compound  functional  remark  E [GPa]
a-Hf<sub>0.65</sub>Nb<sub>0.25</sub>Y<sub>0.1</sub>O<sub>2.075</sub>  ML-r²SCAN+rVV10  a learned potential made the glass  128
amorphous Zn46Ge35In19 oxide  ML-r²SCAN+rVV10  a learned potential made the glass  86
P<sub>22</sub>W<sub>78</sub> metallic glass  ML-r2SCAN meta-GGA  a learned potential made the glass; the modulus is about 15% above a fully relaxed glass's  225
Co<sub>54</sub>Ni<sub>24</sub>Y<sub>22</sub> metallic glass  ML-r2SCAN meta-GGA  a learned potential made the glass; the modulus is about 15% above a fully relaxed glass's  93
amorphous Mg94Zn6 oxynitride with 75% N  ML-r²SCAN+rVV10  a learned potential made the glass  108
a-H<sub>43</sub>Nb<sub>39</sub>Si<sub>18</sub> (mass density 1.973 g cm⁻³)  ML-r²SCAN+rVV10  a learned potential made the glass  133
Hf<sub>11</sub>Mo<sub>50</sub>Zr<sub>39</sub> metallic glass  ML-r2SCAN meta-GGA  a learned potential made the glass; the modulus is about 15% above a fully relaxed glass's  92
amorphous Fe62Zr22Si16  ML-r2SCAN meta-GGA  a learned potential made the glass; the modulus is about 15% above a fully relaxed glass's  130
a-Si<sub>0.56</sub>Hf<sub>0.31</sub>Al<sub>0.13</sub>O<sub>x</sub>N<sub>y</sub> (N/(N+O) = 0.19)  ML-r²SCAN+rVV10  a learned potential made the glass  115
a-Al<sub>0.76</sub>K<sub>0.17</sub>Sr<sub>0.07</sub>O<sub>1.295</sub>  ML-r²SCAN+rVV10  a learned potential made the glass  89
a-Mg<sub>0.56</sub>Hf<sub>0.35</sub>Zr<sub>0.06</sub>Ge<sub>0.03</sub>O<sub>1.44</sub>  ML-r²SCAN+rVV10  a learned potential made the glass  136
amorphous Al61Ta39 oxynitride with 50% N  ML-r²SCAN+rVV10  a learned potential made the glass  164
a-Hf<sub>0.55</sub>Zr<sub>0.26</sub>Bi<sub>0.19</sub>O<sub>1.905</sub>  ML-r²SCAN+rVV10  a learned potential made the glass  119
amorphous Si9As15S27Se49  ML-r²SCAN+rVV10  a learned potential made the glass  11.9
a-As<sub>9</sub>Ge<sub>2</sub>Sb<sub>74</sub>Te<sub>15</sub>  ML-r²SCAN+rVV10  a learned potential made the glass  29.4
a-Al<sub>0.53</sub>P<sub>0.47</sub>O<sub>1.97</sub>  ML-r²SCAN+rVV10  a learned potential made the glass  77